{"compound": "Cu4FeBr8", "space_group": "C2/m, no. 12", "method": "ML-r2SCAN+U", "crystal density [g/cm^3]": 4.76}
{"compound": "Sr2CuCdO4", "space_group": "P-4, no. 81", "method": "ML-r2SCAN+U", "crystal density [g/cm^3]": 5.93}
{"compound": "YbYTh3Hg18Rh", "space_group": "Pnma, no. 62", "method": "ML-r²SCAN", "crystal density [g/cm^3]": 13.6}
{"compound": "Na8Sc2Al2NiO11", "space_group": "P2_1/c, no. 14", "method": "ML-r2SCAN+U", "crystal density [g/cm^3]": 3.36}
{"compound": "V2MoTe2(SeTe4)", "space_group": "C2/c, no. 15", "method": "ML-r2SCAN+U", "crystal density [g/cm^3]": 6.35}
{"compound": "Ir3H", "space_group": "P-3, no. 147", "method": "ML-r2SCAN+rVV10", "crystal density [g/cm^3]": 19.5}
{"compound": "YSc4", "space_group": "I4/mmm, no. 139", "method": "ML-r²SCAN", "crystal density [g/cm^3]": 3.32}
{"compound": "Zn2Te", "space_group": "Fm-3m, no. 225", "method": "ML-r2SCAN+rVV10", "crystal density [g/cm^3]": 6.07}